A fitted model's guesses for real and hypothetical materials

ML-r2SCAN+rVV10 with HSE06 band edges gives trigonal CaMg2N2(0001) with a monoclinic ZrS3(001) overlayer a barrier height for holes going from ZrS3 to CaMg2N2 of -1.30 eV.
ML-r2SCAN+U+rVV10 predicts that Ni3MnMg3BBrO12 in No. 2 has an enthalpy of formation of -1.86 eV atom⁻¹.
ML-DFT (r2SCAN) gives Hf2S in C2/m a K0 of 121 GPa.
ML-r2SCAN+rVV10 with HSE06 band edges gives monolayer ZrS2 on In(101) (remark: this method failed a lab check) an n-SBH of 0.28 eV.
ML-hybrid DFT (HSE06) gives CH5MnO4P in No. 62 an ε∞ of 2.50.
ML-DFT (r2SCAN) predicts that Au3Co3UGe2 in No. 129 has an enthalpy of formation of -0.14 eV atom⁻¹.
ML-r2SCAN with HSE06 band edges predicts that Hg_O in Ba2HgB2O6 in No. 60 (in the growth regime where the defect forms most readily) (remark: further charges may be stable) has a defect formation energy at mid-gap of 2.85 eV.
ML-DFT (r2SCAN) gives CoVNb in No. 62 an enthalpy of formation of -0.11 eV atom⁻¹.
ML-DFT (r2SCAN) predicts that AgAsS2 in No. 156 has a K0 of 44.9 GPa.
ML-DFT (r2SCAN) gives La4Sb8Te21Ru4Se3 in C2/m an enthalpy of formation of -0.64 eV atom⁻¹.
ML-DFT (r2SCAN) predicts that a single Ni ↔ Au site swap in AuNiGe in No. 107 (charge: 0) has a formation energy of a pair of neighbouring anti-site defects of 0.46 eV.
ML-DFT (r2SCAN) gives Zr5Hf6Sr12SeO36 in No. 12 a low-frequency dielectric constant of 48.2.
ML-r2SCAN+rVV10 with HSE06 band edges predicts that tetragonal Bi2O2Se(103) with a cubic NiO(100) overlayer has a barrier height for holes going from NiO to Bi2O2Se of -0.46 eV.
ML-r2SCAN with hybrid band edges predicts that the a-Ga0.6Ge0.4O1.7/Si heterojunction (remark: a learned potential made the glass; this method failed a lab check) has a conduction band offset (Ga0.6Ge0.4O1.7 relative to Si) of -0.26 eV.
an ML model of the study of a defect (r2SCAN, against HSE06's band edges) gives Be_Si in GeSi in No. 164 (remark: further charges may be stable) a formation energy of the defect with the Fermi level at mid-gap, under growth conditions that favour it of 0.90 eV.
ML-DFT (r2SCAN) gives indigane in No. 1 (remark: without LO-TO splitting) a highest-frequency Γ mode without LO–TO splitting of 2287 cm^-1.